Output of a DFT surrogate for known or invented materials

When MnCoGeTe [P212121] is calculated with ML-r²SCAN, the mean phonon frequency is 163 1/cm.